Tl3Nb on a-HfO2, with 2 O/nm² at the interface / ML-r2SCAN meta-GGA (remark: a learned potential made the glass; this method failed a lab check) / effective work function: 4.3 eV
Hf3Pd on a-HfSiO4 / ML-r2SCAN meta-GGA (remark: a learned potential made the glass; this method failed a lab check) / effective work function: 3.9 eV
Au3Co on a-ZrO2 / ML-r2SCAN meta-GGA (remark: a learned potential made the glass; this method failed a lab check) / effective work function: 4.7 eV
Tc3Y on amorphous ZrO2 with 4.5 O/nm² between them / ML-r2SCAN meta-GGA (remark: a learned potential made the glass; this method failed a lab check) / effective work function: 3.7 eV
IrPt on a-ZrO2, with 7 O/nm² at the interface / ML-r2SCAN meta-GGA (remark: a learned potential made the glass; this method failed a lab check) / effective work function: 6.1 eV
ScTi on a-HfSiO4, with 7 O/nm² at the interface / ML-r2SCAN meta-GGA (remark: a learned potential made the glass; this method failed a lab check) / effective work function: 3.7 eV
Zr3Pt on a-HfO2 / ML-r2SCAN meta-GGA (remark: a learned potential made the glass; this method failed a lab check) / effective work function: 3.5 eV
HfTi on amorphous Al2O3 / ML-r2SCAN meta-GGA (remark: a learned potential made the glass; this method failed a lab check) / effective work function: 3.7 eV
Pt3Au on a-HfO2, with 7 O/nm² at the interface / ML-r2SCAN meta-GGA (remark: a learned potential made the glass; this method failed a lab check) / effective work function: 6.3 eV
Ni3Sr on a-ZrO2 / ML-r2SCAN meta-GGA (remark: a learned potential made the glass; this method failed a lab check) / effective work function: 3.6 eV
Ti3Co on a-SiO2 / ML-r2SCAN meta-GGA (remark: a learned potential made the glass; this method failed a lab check) / effective work function: 3.7 eV
crystalline MoTaN2 on a-ZrO2, with 2 O/nm² at the interface / ML-r2SCAN meta-GGA (remark: a learned potential made the glass; this method failed a lab check) / effective work function: 4.0 eV
crystalline Bi3AlN4 on amorphous HfSiO4 / ML-r2SCAN meta-GGA (remark: a learned potential made the glass; this method failed a lab check) / effective work function: 4.3 eV
Mg3V on amorphous HfSiO4 / ML-r2SCAN meta-GGA (remark: a learned potential made the glass; this method failed a lab check) / effective work function: 3.7 eV
Al3Cu on a-HfO2 / ML-r2SCAN meta-GGA (remark: a learned potential made the glass; this method failed a lab check) / effective work function: 3.4 eV
Al3Ga on amorphous ZrO2 / ML-r2SCAN meta-GGA (remark: a learned potential made the glass; this method failed a lab check) / effective work function: 3.7 eV
crystalline Hf on a-HfSiO4, with 4.5 O/nm² at the interface / ML-r2SCAN meta-GGA (remark: a learned potential made the glass; this method failed a lab check) / effective work function: 3.9 eV
crystalline Nb3ZrN4 on a-ZrO2 / ML-r2SCAN meta-GGA (remark: a learned potential made the glass; this method failed a lab check) / effective work function: 3.6 eV
crystalline Si on a-Al2O3 / ML-r2SCAN meta-GGA (remark: a learned potential made the glass; this method failed a lab check) / effective work function: 3.9 eV
Zn3V on a-HfO2 / ML-r2SCAN meta-GGA (remark: a learned potential made the glass; this method failed a lab check) / effective work function: 3.8 eV
crystalline Rh3Ru on a-SiO2 / ML-r2SCAN meta-GGA (remark: a learned potential made the glass; this method failed a lab check) / effective work function: 4.8 eV
Hf3Pb on a-SiO2 / ML-r2SCAN meta-GGA (remark: a learned potential made the glass; this method failed a lab check) / effective work function: 4.0 eV
crystalline Ta3AlN4 on amorphous SiO2 / ML-r2SCAN meta-GGA (remark: a learned potential made the glass; this method failed a lab check) / effective work function: 4.1 eV
Bi3Zr on a-SiO2 / ML-r2SCAN meta-GGA (remark: a learned potential made the glass; this method failed a lab check) / effective work function: 4.1 eV